* RaHgTe2 (space group R-3m), for T = 300 K: ML-r²SCAN+rVV10 heat capacity weighted anharmonic linewidth percent of frequency 3.97